Estimates, from a fitted model

# ML-estimated E_g [electron volts]; ML-estimated zero-frequency dielectric constant; ML-estimated bulk modulus K [GPa]
Li1.99Na0.01O | 7.2 7.8 79
Ge5AgGaS12 | 2.6 9 28.9
Au2Ir4S11 | 1.0 13 90
Ba7Y3Tm2Ga3Te19 | 1.1 16 34.0
SrSb2MoO7 | 3.2 13 39.3
Eu2AgAsSe4 | 1.7 18 42.7
Cd9Al4Te9S6 | 2.1 10 41.0
SrCl1.25Br0.75 (space group #85) | 6.9 7.8 33.7
Ta2PdS5.85Te0.15 | 0.76 22 49.6
CsAl0.66W1.34O6 | 4.2 8 53
NaBe0.96Cr0.04As (space group #194) | 1.3 12 42.7
Y1.5La0.5O3 | 5.5 15 140
NiC2(ON)2 | 3.4 5.2 37.9
Mg2GaSbSe5 | 1.9 16 39.6
Ca6HoV5O20 | 3.2 10 83
Tl3SbS2.92Te0.08 | 1.7 39 20.7